Machine-learned estimates follow: all values approximate what the named method would give, and none is a calculation or measurement. Some random noise has been added.

The table lists the estimated hybrid DFT (HSE06) total vacancy-dopant binding energy for a single B2TeV defect in silicon (Si) (remark: all defects neutral) as 4.6 eV.
With estimated hybrid DFT (HSE06), the trap binding energy (last interstitial only, all species neutral, positive if trapped) for the defect in diamond cubic silicon (Fd-3m) made by adding the F_i defect to the dopant-decorated vacancy GaV is 3.0 eV.
For reference, the estimated hybrid DFT (HSE06) binding energy (positive if they attract) (between neutral defects) for Cr on Si's site next to Y on Ge's site in zinc-blende SiGe (F-43m, an ordered alloy) is about 2.31 eV.
The estimated hybrid DFT (HSE06) number for the pair binding energy (neutral defects, energy cost of separating the pair) of a lithium–tin defect pair (Li_Si–Sn_Ge) in zinc blende SiGe (F4̄3m, #216, atomically ordered alloy) is 0.7 eV.
Checked the estimated hybrid DFT (HSE06) binding energy (positive if they attract) (between neutral defects) for Re on Si's site next to interstitial Ti in diamond cubic Si (Fd-3m) and got 1.53 eV.
The estimated hybrid DFT (HSE06) data give the interstitial trapping energy for a complex of one vacancy and one Ge on adjoining lattice sites in Si with one tantalum atom in an interstitial position attached (remark: all defects neutral) as 3.2 eV.
For a system consisting of a cluster of two Be substituted next to a vacancy in diamond cubic Si (Fd-3m) after capturing one oxygen atom in an interstitial position (remark: all defects neutral), the estimated hybrid DFT (HSE06) interstitial-to-cluster binding energy is about 2.7 eV.
[estimated hybrid DFT (HSE06)] The E_bind (neutral defects, energy cost of separating the pair) for La on Ge's site next to interstitial Pt in diamond-cubic Ge (Fd-3m) is 1.8 eV.
For the total binding energy (neutral cluster relative to all its separate neutral parts, positive if bound) for a monovacancy with three In and one Be substituted in its first shell in Si (silicon), the estimated hybrid DFT (HSE06) value is 6.67 eV.
For reference, the estimated hybrid DFT (HSE06) complex binding energy (positive = bound) for neutral pair from neutral constituents for the Cl–Zn complex (Cl_i–Zn_Si) in diamond cubic elemental silicon is about 1.3 eV.
